ZrW2 on β-Ga2O3(001) / ML-r²SCAN with HSE06 band edges (remark: this method failed a lab check) / Ec − EF at the interface 0.1 eV
YB12 on GaAs(001) / ML-r²SCAN with HSE06 band edges (remark: this method failed a lab check) / Ec − EF at the interface 0.5 eV